1. KF(100) on top of SiC(110) [F-43m]: ML-r2SCAN+rVV10 with HSE06 band edges barrier height for electrons going from SiC to KF 1.6 eV
2. Pnma BeAl2O4(100) on I-42d AgAlTe2(101), fit 2: ML-r2SCAN+rVV10 with HSE06 band edges barrier height for electrons going from AgAlTe2 to BeAl2O4 3.6 eV
3. ilmenite-type CaSnO3(0001) on top of Ba2ZrO4(001): ML-r2SCAN+rVV10 with HSE06 band edges barrier height for electrons going from Ba2ZrO4 to CaSnO3 -1.2 eV
4. BiO2(001) on top of CaO2(001): ML-r2SCAN+rVV10 with HSE06 band edges barrier height for electrons going from CaO2 to BiO2 -3.2 eV
5. Pnma SrCaSn(100) on R-3 MgPdF6(0001): ML-r2SCAN+rVV10 with HSE06 band edges barrier height for electrons going from MgPdF6 to SrCaSn -0.1 eV
6. KF(100) on top of SnO2(100): ML-r2SCAN+rVV10 with HSE06 band edges barrier height for electrons going from SnO2 to KF 5.8 eV
7. hexagonal ZnS(10-10) [4H polytype] on top of AlInN2(100) [wurtzite (11-20)]: ML-r2SCAN+rVV10 with HSE06 band edges barrier height for electrons going from AlInN2 to ZnS 1.0 eV
8. Na2S5(110) on top of monoclinic Ga2O3(100): ML-r2SCAN+rVV10 with HSE06 band edges barrier height for electrons going from Ga2O3 to Na2S5 1.1 eV
9. SiSe2(010) on top of CrGeTe3(0001): ML-r2SCAN+rVV10 with HSE06 band edges barrier height for electrons going from CrGeTe3 to SiSe2 0.8 eV
10. Fm-3m CaF2(110) on Fm-3m NaI(100): ML-r2SCAN+rVV10 with HSE06 band edges barrier height for electrons going from NaI to CaF2 1.1 eV
11. P21/m Zn3Mo2O9(001) on P-31m ZnSb2O6(10-11): ML-r2SCAN+rVV10 with HSE06 band edges barrier height for electrons going from ZnSb2O6 to Zn3Mo2O9 1.9 eV
12. R-3 NaBiO3(0001) on Pm-3m Ca3BiN(110): ML-r2SCAN+rVV10 with HSE06 band edges barrier height for electrons going from Ca3BiN to NaBiO3 -1.7 eV
13. cubic GeTe(100) on top of CsH(100): ML-r2SCAN+rVV10 with HSE06 band edges barrier height for electrons going from CsH to GeTe -2.3 eV
14. FeF2(110) on top of InTaO4(110): ML-r2SCAN+rVV10 with HSE06 band edges barrier height for electrons going from InTaO4 to FeF2 0.7 eV
15. MnF2(110) on top of Bi2In4S9(100): ML-r2SCAN+rVV10 with HSE06 band edges barrier height for electrons going from Bi2In4S9 to MnF2 2.2 eV
16. R-3m Sb2Te3(0001) on P-4m2 AlScP2(100) [zincblende (110)]: ML-r2SCAN+rVV10 with HSE06 band edges barrier height for electrons going from AlScP2 to Sb2Te3 -1.1 eV
17. P63/mmc WS2(0001) on I41/amd CaCrO4(110): ML-r2SCAN+rVV10 with HSE06 band edges barrier height for electrons going from CaCrO4 to WS2 0.9 eV
18. Fm-3m CaS(100) on C2/c Li3TaO4(001): ML-r2SCAN+rVV10 with HSE06 band edges barrier height for electrons going from Li3TaO4 to CaS -0.6 eV
19. R-3m KErTe2(0001) on Pnma Ca3SiO(100): ML-r2SCAN+rVV10 with HSE06 band edges (remark: 4f levels left out) barrier height for electrons going from Ca3SiO to KErTe2 -0.6 eV
20. NaBr(100) on top of monoclinic Ga2O3(100), fit 2: ML-r2SCAN+rVV10 with HSE06 band edges barrier height for electrons going from Ga2O3 to NaBr 2.2 eV
21. I41/amd ThSiO4(110) on P42/nmc HfO2(100): ML-r2SCAN+rVV10 with HSE06 band edges barrier height for electrons going from HfO2 to ThSiO4 0.0 eV
22. Fm-3m Rb2O(100) on P42/mnm ZnF2(110): ML-r2SCAN+rVV10 with HSE06 band edges barrier height for electrons going from ZnF2 to Rb2O 1.8 eV
23. PdS(110) on top of BaSnF6(01-12): ML-r2SCAN+rVV10 with HSE06 band edges barrier height for electrons going from BaSnF6 to PdS -2.2 eV
24. F-43m BAs(110) on P3121 GaPO4(10-12): ML-r2SCAN+rVV10 with HSE06 band edges barrier height for electrons going from GaPO4 to BAs -0.8 eV
25. KF(100) on top of ZnCrO4(101) [I41/amd]: ML-r2SCAN+rVV10 with HSE06 band edges barrier height for electrons going from ZnCrO4 to KF 4.0 eV
26. TmN(100) on top of ZnTe(110), fit 2: ML-r2SCAN+rVV10 with HSE06 band edges (remark: 4f levels left out) barrier height for electrons going from ZnTe to TmN -1.0 eV
27. GaAs(111)B on top of MgSe(100): ML-r2SCAN+rVV10 with HSE06 band edges barrier height for electrons going from MgSe to GaAs 0.1 eV
28. AlAs(110) on top of YOF(0001): ML-r2SCAN+rVV10 with HSE06 band edges barrier height for electrons going from YOF to AlAs -1.2 eV
29. Ba2HfS4(001) on top of Ag3PO4(100): ML-r2SCAN+rVV10 with HSE06 band edges barrier height for electrons going from Ag3PO4 to Ba2HfS4 0.1 eV
30. ZnSe(100) on top of BaZrO3(100): ML-r2SCAN+rVV10 with HSE06 band edges barrier height for electrons going from BaZrO3 to ZnSe -0.9 eV
31. K3Bi(10-11) on top of GaAs(100), fit 2: ML-r2SCAN+rVV10 with HSE06 band edges barrier height for electrons going from GaAs to K3Bi -0.8 eV
32. Sr2TiO4(001) on top of AlAs(110): ML-r2SCAN+rVV10 with HSE06 band edges barrier height for electrons going from AlAs to Sr2TiO4 -1.0 eV